Surrogate-model predictions

crystal	symmetry	system	functional	result
4H-SiC	-	S atom at an interstitial site in charge state +1	estimated r2SCAN	diffusion barrier 1.95 eV
CaF2	Fm-3m	Be_int carrying total charge 0, fluorite-type	estimated r2SCAN	hopping barrier for long-range diffusion 0.85 eV
orthorhombic YF3	-	interstitially diffusing Ga with charge -1	ML-r2SCAN	energy barrier for diffusion (excluding formation) 0.75 eV
ZnO	P63mc	S migration by the interstitial mechanism, wurtzite, charge -2	ML-estimated r2SCAN	energy barrier for diffusion (excluding formation) 1.03 eV
garnet Y3Al5O12	-	I(i) [+1]	estimated r2SCAN	migration enthalpy 1.04 eV
bixbyite Sc2O3	-	diffusing Ta interstitials, q = +5	ML-r2SCAN	migration energy 2.33 eV
AlN	P63mc	interstitial Ni diffusion, wurtzite, charge +1	ML-HSE06	kinetic barrier to long-range diffusion 1 eV
YOF	R-3m	diffusing Zr interstitials in charge state +4, rhombohedral	ML-HSE06	energy barrier for diffusion (excluding formation) 2.53 eV
cuprite Cu2O	-	diffusing Pd interstitials carrying total charge 0	ML-predicted r2SCAN	migration barrier 0.39 eV
ZrO2	P21/c	interstitially diffusing Cr in the +6 charge state, monoclinic	ML-HSE06	hopping barrier for long-range diffusion 2.06 eV
LaAlO3	R-3c	interstitial Mn diffusion, rhombohedral, charge +3	ML-predicted r2SCAN	hopping barrier for long-range diffusion 1.56 eV
bixbyite Y2O3	-	Cu_Y bound to a nearest-neighbour Y vacancy carrying total charge -4	ML-estimated r2SCAN	migration barrier 2.28 eV